Task: estimate the ML-r2SCAN+rVV10 result for Tl2MgCdCl6 (space group P4mm).
Answer: mean electron mass 0.5 electron masses

Q: What does ML-r2SCAN+rVV10 give for Fr2SnCl4 (space group Cmmm, No. 65)?
A: The mean electron mass is 0.7 electron masses.

Q: What does ML-r2SCAN+U give for CeMnPuO6 (space group P42nm, No. 102)?
A: The mean electron mass is 15 electron masses.

Q: What does ML-r2SCAN+rVV10 give for BaAg2SnSe4 (space group I222, No. 23)?
A: The mean electron mass is 0.3 electron masses.

Q: What does ML-DFT-r2SCAN give for Ca2LaTaO6 (space group R-3, No. 148)?
A: The mean electron mass is 1.3 electron masses.

Task: estimate the ML-r2SCAN+rVV10 result for KH (space group Fm-3m).
Answer: mean electron mass 0.5 electron masses

Task: estimate the ML-r2SCAN+rVV10 result for CsAgMoS4 (space group I-4, No. 82).
Answer: mean electron mass 1.9 electron masses

Task: estimate the ML-DFT-r2SCAN result for NpTl2Cl4F2 (space group C2/m).
Answer: mean electron mass 20 electron masses